Output of a DFT surrogate (not simulated directly).

We ran ML-DFT (r2SCAN) on orthorhombic SrY2Mo2IrO9 (Pmmn) and found that its reflectivity for light of wavelength 633 nm is 18 %.

When orthorhombic Ca3Al4Ni3Rh33Au3 (Amm2) is calculated with ML-DFT (r2SCAN), the lowest plasma frequency ωp is 2.1 eV.